Surrogate-model predictions

{"formula": "ferroelectric orthorhombic HfO2", "case": "single K interstitial immediately neighbouring a single Si atom replacing O", "xc": "estimated HSE06", "binding energy in the neutral charge state [eV]": 3.04}